Surrogate-model predictions for real and hypothetical materials (not calculations)

## PtZn/AlSb (001)
ML-r2SCAN with HSE06 band edges results
remark: this method failed a lab check
barrier height Φ_Bn: 0.92 eV

## amorphous SiO2/HfO2 with a mixed-oxide dipole layer (75% Ra, 25% Nb)
ML-DFT-r2SCAN results
remark: a learned potential made the glass; this method failed a lab check; the HfO2 is largely crystalline
Vth change: -0.990 V

## KPbF3 (space group Pnma)
ML-DFT-HSE06 results
heat of formation: -2.57 eV per atom

## interface of Al0.3125In0.6875P with In0.3125Ga0.6875As0.625P0.375, pseudomorphic on In0.5Ga0.5As(001)
ML-HSE06 with spin–orbit coupling results
remark: this method failed a lab check
VBO (In0.6875Al0.3125P relative to In0.3125Ga0.6875As0.625P0.375): -0.49 eV

## Mg3ScLa4 (space group P4/mmm)
ML-DFT-r2SCAN results
heat of formation: -0.06 eV per atom

## rutile RuO2 (110)/orthorhombic ZnSiN2 (100) stack
ML-r2SCAN+rVV10 with HSE06 band edges results
remark: this method failed a lab check
barrier height Φ_Bn: 3.29 eV

## ZnMg4Se5 (space group I-4), neutral vacant selenium site, under selenium-rich conditions
ML-DFT-r2SCAN results
E_form: 4.25 eV

## Cs2TiTe3 (space group C2/c)
ML-HSE06 with spin-orbit coupling results
predicted band-gap energy: 1.14 eV

## Sn2Be2Na3RbO8 (space group I-4)
ML-DFT-r2SCAN results
high-frequency dielectric constant ε_∞ (r2SCAN): 2.95

## Sn5Ni5Sc4La6O30 (space group P1)
ML-B3LYP results
static dielectric constant ε_0: 18.4

## NiSi2 (110)/monolayer ZrS2
ML-r2SCAN+rVV10 with HSE06 band edges results
remark: this method failed a lab check
barrier height Φ_Bn: 0.35 eV

## R-3m As(0001) on P63/mmc BN(0001)
ML-r2SCAN+rVV10 with HSE06 band edges results
remark: this method failed a lab check
barrier height Φ_Bn: 3.11 eV

## VAg2LiS4 (space group P-42m), temperature: 300
ML-DFT-r2SCAN results
average lattice thermal conductivity κ_L at 300 K without isotope scattering (Boltzmann transport equation, r2SCAN): 1.91 W m-1 K-1

## Ca2Si (space group Pnma), nitrogen-on-silicon substitution
ML-DFT-HSE06 results
remark: further charges may be stable
(0/+) charge transition level above the VBM: 0.47 eV

## Cu9Rh3Hf2 (space group Cm)
ML-DFT-r2SCAN results
predicted band-gap energy: 0.00 eV

## Cd3Al2Te5S (space group P1)
ML-r2SCAN and r2SCAN+rVV10 results
static dielectric constant ε_0: 10.0